1. Ag6Ge6Sb5AsSe18 in P1: ML-r2SCAN+rVV10 n-type DOS effective mass 1.0 m_0
2. Zr2Ru5AlB2 in P4/mbm: ML-r2SCAN luminous transmittance of a 10 nm thick film 22 %
3. Sr4Ge2AsSe2Cl5 in P21/c: ML-r2SCAN and r2SCAN+rVV10 maximum polar-mode LO frequency ω_LO 293 cm⁻¹
4. YCr(NO4)2 in P-3m1: ML-r2SCAN+U estimated minimum direct band gap 2.8 eV